Estimated by a model fitted to DFT

compound; space group; case; theory; remark; result
crystalline InGaZnO4, with Ga and Zn ordered in rows; -; B on Zn's site next to W on In's site; estimated HSE06; shallow levels aren't counted; +4/+3 thermodynamic level (from VBM) 1.87 eV
bixbyite In2O3; Ia-3; one Be atom in place of a host In atom directly beside a vacancy left by a missing O atom; estimated HSE06; shallow levels aren't counted; position of the +2/+1 level above the VBM 0.52 eV
4H-SiC; -; F on C's site next to O on C's site; ML-predicted HSE06; shallow levels aren't counted; +1/0 level, VBM-referenced 2.64 eV
alpha-Al2O3; -; Be on the Al sublattice in the first coordination shell of F on the O sublattice; surrogate HSE06; shallow levels aren't counted; +1/0 ionization level above the VBM 0.64 eV
rhombohedral LaAlO3; -; B_La-Mg_La complex; ML-estimated HSE06; shallow levels aren't counted; +2/+1 charge-state transition energy above the VBM 0.33 eV
2H-AlN; -; vanadium in an interstitial position adjacent to lithium at the aluminum position; ML-estimated HSE06; shallow levels aren't counted; (2-/-) charge transition level above the VBM 5.54 eV
rock-salt MgO; -; first-neighbour pair formed by interstitial N and the Cu interstitial; ML-HSE06; shallow levels aren't counted; 0/-2 level, VBM-referenced 6.22 eV
monoclinic HfO2; -; O atom at an interstitial site beside Te at an O site; ML-estimated HSE06; shallow levels aren't counted; transition level above valence band (+2/0) 2.44 eV
HfZrO4; Pc; Cu on Zr's site next to W on Hf's site, an ordered alloy; estimated HSE06; shallow levels aren't counted; transition level above valence band (+1/0) 1.43 eV
2H-MoS2; P63/mmc; hafnium atom occupying a molybdenum site paired with an extra, interstitial carbon atom; ML-estimated HSE06; shallow levels aren't counted; +1/0 thermodynamic level (from VBM) 0.04 eV
rutile SnO2; P42/mnm; Ta_Sn-Te_O pair; ML-estimated HSE06; shallow levels aren't counted; transition level for +7/+5 relative to the VBM 0.28 eV